Estimated by a model fitted to DFT

polar orthorhombic HfO2, complex of substitutional Na on the Hf sublattice and Sn on the Hf site by surrogate HSE06 (remark: shallow levels aren't counted) → location of ε(+1/0) above the valence band edge 0.7 eV
rutile TiO2, single Mg atom replacing Ti adjacent to B occupying one Ti site by ML-HSE06 (remark: shallow levels aren't counted) → energy of the +1/0 transition above the valence band top 0.46 eV